These calculated values have been blurred a little, so none is exact

crystal & space group & system & theory & remark & result \\
\hline
gallium nitride & - & nearest-neighbor In$_\text{Ga}$–V$_\text{Ga}$ pair & approximate HSE06 & In_Ga–v_Ga can rearrange into a lower defect & binding energy (energy cost of separating the pair) for E$_F$ = E$_v$ + E$_g$/2 0.08 eV \\
magnesium oxide & - & migration of the Co interstitial, neutral, unpaired electrons: 1 & approximate r²SCAN & - & barrier to long-range migration in three dimensions 0.57 eV \\
rutile (titanium dioxide) & - & nearest-neighbor H$_\text{i}$–H$_\text{i}$ pair & approximate HSE06 & sensitive to the host's soft mode & binding energy (energy cost of separating the pair) for (H$_\text{i}$-H$_\text{i}$)$^{0}$ formed from H$_\text{i}^{0}$ + H$_\text{i}^{0}$ -0.09 eV \\
A-type lanthanum oxide & - & nearest-neighbor N$_\text{O}$–Si$_\text{La}$ pair & approximate HSE06 & - & binding energy (energy cost of separating the pair) for n-type limit, E$_F$ = E$_c$ 0.63 eV \\
indium phosphide & - & nearest-neighbor S$_\text{P}$–Zn$_\text{In}$ pair & approximate HSE06 & - & binding energy (energy cost of separating the pair) for (S$_\text{P}$-Zn$_\text{In}$)$^{0}$ formed from S$_\text{P}^{+}$ + Zn$_\text{In}^{-}$ 0.34 eV \\
monoclinic hafnium oxide & P2$_1$/c & nearest-neighbor In$_\text{Hf}$–Ti$_\text{Hf}$ pair & approximate HSE06 & - & binding energy (energy cost of separating the pair) for (In$_\text{Hf}$-Ti$_\text{Hf}$)$^{3-}$ formed from In$_\text{Hf}^{-}$ + Ti$_\text{Hf}^{2-}$ -0.21 eV \\
alpha-Al2O3 & R-3c & C on Al's site next to Ge on Al's site & approximate HSE06 & C_Al–Ge_Al(-4) can rearrange into a lower defect; C_Al–Ge_Al(-4) has rearranged away from the named sites; the host may rearrange around C_Al–Ge_Al(-4); C_Al–Ge_Al(-4) may not be converged; the host may rearrange around C_Al(-3) & binding energy (energy cost of separating the pair) for (C$_\text{Al}$-Ge$_\text{Al}$)$^{4-}$ formed from C$_\text{Al}^{3-}$ + Ge$_\text{Al}^{-}$ 0.79 eV \\
beta-gallium oxide & - & nearest-neighbor N$_\text{O}$–V$_\text{O}$ pair & approximate HSE06 & - & binding energy (energy cost of separating the pair) for n-type limit, E$_F$ = E$_c$ 0.23 eV \\
diamond-cubic Ge & Fd-3m & P on Ge's site next to Si on Ge's site & approximate HSE06 & - & binding energy (energy cost of separating the pair) for neutral defects 0.07 eV \\
cuprite cuprous oxide & - & migration of the Au interstitial, -1 charge state & approximate HSE06 & The lowest form's or the saddle's largest moves, in the smaller cell and then in HSE06, add up to over 0.8 Å, so HSE06's value is less sure & barrier to long-range migration in three dimensions 0.46 eV \\
monoclinic HZO & Pc & Y$_\text{Hf}$, ordered alloy & approximate HSE06 & - & (0/-) acceptor level above the valence band 0.38 eV \\
monoclinic ZrO2 & P21/c & Ge on Zr's site next to a vacancy of O & approximate HSE06 & - & binding energy (energy cost of separating the pair) for E$_F$ = E$_v$ + E$_g$/2 0.72 eV \\